Machine-learning estimates, not calculations

When Re_int in charge state +1 in Sc2O3 (bixbyite) is calculated with ML-r2SCAN, the energy barrier for diffusion (excluding formation) is 2.36 eV.